Estimates, from a fitted model

For each compound: ML-estimated bandgap [electronvolts]; ML-estimated T_m [K]; ML-estimated thermal conductivity λ [W/(cm K)]
Dy₀.₄₄VBi₀.₅₆O₄ = 2.60, 1514, 0.0215
AsPRu₀.₉₄Cd₀.₀₆ = 0.76, 1486, 0.108
AlH₇Cd₂ = 4.00, 439, 0.0214
SrPr2ZnO5 = 4.43, 1952, 0.0202
In₀.₉₆Ga₀.₀₄As = 0.44, 1149, 0.121
La₃S₂NO (C2/m) = 2.51, 1942, 0.0203
Ag₃SI₀.₄Br₀.₆ = 1.03, 921, 0.00247
SmSc₀.₉₂Y₀.₀₈O₃ (Pnma) = 5.52, 2373, 0.0241
RbInSn₂Se₆ = 1.82, 945, 0.0070
Bi₀.₉₅As₁.₀₅S₃ = 1.52, 822, 0.0077
Ce₁.₂Nd₁.₈WO₆Cl₃ = 2.59, 1662, 0.0148
Al₀.₉₂In₀.₀₈TlSe₂ = 1.83, 1136, 0.0054
Si₄Sb₄Ru = 0.91, 1142, 0.0458
CsSmGeS₄ = 3.21, 1330, 0.0095
Dy₃In₀.₃₅Al₀.₁₅GeS₇ = 2.44, 1500, 0.0099
Y₀.₉₄La₀.₀₆Cu₃Se₃ = 0.94, 1383, 0.0095